Surrogate-model predictions

[estimated r2SCAN+rVV10] Ir(111) on PdSi(111) (MnP structure) (remark: this method has passed no lab check, and failed one on pairs that react): work of separation = 3.67 J/m²
[estimated r2SCAN+rVV10] nickel monoaluminide (110) bonded to sodium tantalate (120) (remark: this method failed a lab check: a work of adhesion's change between two substrates): work of separation = 0.76 J/m²
[estimated r2SCAN+rVV10] film of L12 NbIr3(111) on tetragonal Ba4Sb2O(101) (remark: this method failed a lab check: work of separation): work of separation = 1.74 J/m²
[estimated r2SCAN+rVV10] film of tetragonal FeNi(001) on hexagonal Pt2Ge(11-21): work of separation = 3.9 J/m²
[estimated r2SCAN+rVV10] film of orthorhombic YGe3(010) on hexagonal LaGa2(10-12): work of separation = 2.25 J/m²
[estimated r2SCAN+rVV10] film of hexagonal gallium(II) sulfide (0001) on trigonal CaZn2As2(0001): work of separation = 0.29 J/m²
[estimated r2SCAN+rVV10] film of marcasite-type copper diselenide (010) on fluorite-type PtIn2(110): work of separation = 1.3 J/m²
[estimated r2SCAN+rVV10] P63/mmc Zr(0001) on Pm-3m YMg(111): work of separation = 2.51 J/m²
[estimated r2SCAN+rVV10] zirconium(0001) bonded to quartz-structured germanium dioxide (0001) (remark: this method failed a lab check: a work of adhesion's change between two substrates): work of separation = 2.14 J/m²
[estimated r2SCAN+rVV10] film of hexagonal niobium diboride (10-11) on hexagonal AuSn(0001): work of separation = 2.12 J/m²
[estimated r2SCAN+rVV10] film of L12 trinickel silicide (110) on tetragonal calcium hydride chloride (001) (remark: this method failed a lab check: work of separation): work of separation = 0.73 J/m²
[estimated r2SCAN+rVV10] tin(100) bonded to Zr-terminated strontium zirconate (101) (remark: this method failed a lab check: a work of adhesion's change between two substrates): work of separation = 0.67 J/m²
[estimated r2SCAN+rVV10] film of marcasite-type osmium diantimonide (110) on hexagonal InGaO3(0001): work of separation = 1.01 J/m²
[estimated r2SCAN+rVV10] film of tetragonal MgAs4(100) on orthorhombic zinc germanium nitride (010): work of separation = 0.95 J/m²
[estimated r2SCAN+rVV10] film of chalcopyrite CaGeN2(110) on orthorhombic RbO(011): work of separation = 0.47 J/m²
[estimated r2SCAN+rVV10] film of cubic calcium(110) on fcc platinum(111): work of separation = 3.61 J/m²